Estimated by a model fitted to DFT

At the estimated r2SCAN+rVV10 level, the Nb5Si3(101)/Ge2ON2(110) interface (remark: this method failed a lab check: work of separation) shows a W_sep of 3.3 J/m^2.

According to estimated r2SCAN+rVV10, the Cu3Al(100)/In(101) interface has a W_sep of 1.6 J/m^2.

According to estimated r2SCAN+rVV10, the AgBr(110)/Ba3P4(010) interface has a W_sep of 1.1 J/m^2.

At the estimated r2SCAN+rVV10 level, the Th(100)/Cr5B3(001) interface shows a W_sep of 3.6 J/m^2.

According to estimated r2SCAN+rVV10, Fd-3m PrPt2(100) on Pnnm CrB4(101) has a W_sep of 3.4 J/m^2.

According to estimated r2SCAN+rVV10, the AlTi4N3(0001)/InGaSb2(001) [zincblende (100)] interface (remark: this method failed a lab check: work of separation) has a W_sep of 2.9 J/m^2.

According to estimated r2SCAN+rVV10, TiAl(101)/W5Si3-type W5Si3(101) (remark: this method has passed no lab check, and failed one on pairs that react) has a W_sep of 4 J/m^2.

At the estimated r2SCAN+rVV10 level, the WP2(021)/Mg(10-10) interface shows a W_sep of 1.8 J/m^2.